Calculated results with some random noise added

Formula & Symmetry & Case & Method & Remark & Result \\
\hline
β-Ga2O3 & C2/m & Mg on Ga's site next to a vacancy of Ga & approximate HSE06 & Mg_Ga–v_Ga(-3) may not be converged; Mg_Ga–v_Ga can rearrange into a lower defect & transition level above valence band (-2/-3) 1.75 eV \\
beta-Si3N4 & - & nearest-neighbor pair of titanium in place of one silicon atom and carbon at a nitrogen site & approximate HSE06 & - & E(-1/-2) − E_VBM 4.59 eV \\